Surrogate-model predictions

- rhombohedral yttrium oxyfluoride, Sn_i migration, +2 charge state: ML-r2SCAN meta-GGA migration barrier 1.77 eV
- w-aluminum nitride, Sn_Al-H_i complex: surrogate HSE06 hybrid DFT complex binding energy (Sn_Al^+ + H_i^- ⇌ (Sn_Al-H_i)^0, > 0 is attractive) 1.08 eV
- 2H-tungsten disulfide, Ti_W-C_i complex: surrogate HSE06 hybrid DFT (remark: shallow levels aren't counted) transition level ε(-/0) measured from the VBM 1.34 eV
- 4H-silicon carbide (space group #186), S_Si-N_i complex: ML-HSE06 hybrid DFT complex binding energy (S_Si^+ + N_i^0 ⇌ (S_Si-N_i)^+, > 0 is attractive) 2.16 eV
- α-alumina (space group #167), Cu_Al-Zn_Al complex: surrogate HSE06 hybrid DFT (remark: shallow levels aren't counted) transition level ε(-/0) measured from the VBM 1.17 eV
- low quartz (silica), Y_Si-Zr_Si complex: ML-predicted HSE06 hybrid DFT complex binding energy (Y_Si^+ + Zr_Si^0 ⇌ (Y_Si-Zr_Si)^+, > 0 is attractive) 0.74 eV
- tetragonal zirconia, W_i migration, +6 charge state: ML-HSE06 hybrid DFT migration barrier 3.11 eV
- cubic diamond (carbon), Be_i-N_i complex: ML-predicted HSE06 hybrid DFT complex binding energy (neutral pair from neutral constituents, > 0 is attractive) 4.09 eV
- IGZO (space group #10), Hf_Zn-La_Zn complex, ordered alloy structure: ML-estimated HSE06 hybrid DFT complex binding energy (neutral pair from neutral constituents, > 0 is attractive) -0.41 eV
- zinc blende ZnS, La_Zn-V_Zn complex: ML-predicted HSE06 hybrid DFT complex binding energy (neutral pair from neutral constituents, > 0 is attractive) 3.28 eV
- CaF2 (space group Fm-3m), Te migration by the vacancy mechanism, fluorite-type, on F's site, paired with a vacancy of F, charge -2: surrogate r2SCAN meta-GGA migration barrier 3.21 eV
- wurtzite gallium nitride (space group #186), Mn_Ga-Zn_Ga complex: surrogate HSE06 hybrid DFT (remark: shallow levels aren't counted) transition level ε(-/0) measured from the VBM 1.33 eV
- wurtzite zinc oxide (space group #186), Sn_Zn-Zn_i complex: estimated HSE06 hybrid DFT complex binding energy (Sn_Zn^+ + Zn_i^2+ + e⁻ ⇌ (Sn_Zn-Zn_i)^2+, > 0 is attractive) 0.05 eV
- fcc silver, diffusion of Ag-site Au via Ag vacancies: surrogate r2SCAN meta-GGA migration barrier 0.72 eV
- HZO (space group #7), Mg_Hf-H_i complex, ordered alloy structure: surrogate HSE06 hybrid DFT complex binding energy (E_F = E_v + E_g/2, > 0 is attractive) 0.85 eV
- cubic Y2O3 (space group Ia-3), Se on O's site next to a vacancy of O: ML-estimated HSE06 hybrid DFT complex binding energy (n-type limit, E_F = E_c, > 0 is attractive) 0.56 eV
- rutile germanium dioxide (space group #136), F_O-S_O complex: ML-estimated HSE06 hybrid DFT complex binding energy (F_O^+ + S_O^2+ ⇌ (F_O-S_O)^3+, > 0 is attractive) -0.31 eV
- ceria (CeO2) (space group #225), Mg_Ce-Sr_Ce complex: surrogate HSE06 hybrid DFT complex binding energy (neutral pair from neutral constituents, > 0 is attractive) 1.26 eV
- β-gallium oxide, Hf_Ga-Cr_i complex: estimated HSE06 hybrid DFT complex binding energy (Hf_Ga^+ + Cr_i^+ ⇌ (Hf_Ga-Cr_i)^2+, > 0 is attractive) -0.42 eV
- anatase titanium dioxide, Co_i migration, +2 charge state: surrogate r2SCAN meta-GGA migration barrier 0.78 eV
- β-silicon nitride, Ga_Si-P_Si complex: ML-estimated HSE06 hybrid DFT complex binding energy (Ga_Si^- + P_Si^- ⇌ (Ga_Si-P_Si)^2-, > 0 is attractive) -0.29 eV
- zinc blende gallium arsenide, Pd_i migration, neutral: estimated HSE06 hybrid DFT migration barrier 0.28 eV
- zirconium silicate (space group #141), Na_Zr-P_Zr complex: ML-estimated HSE06 hybrid DFT complex binding energy (Na_Zr^0 + P_Zr^+ ⇌ (Na_Zr-P_Zr)^+, > 0 is attractive) 1.03 eV
- cuprite cuprous oxide, Ag_i migration, +1 charge state: ML-predicted r2SCAN meta-GGA migration barrier 0.27 eV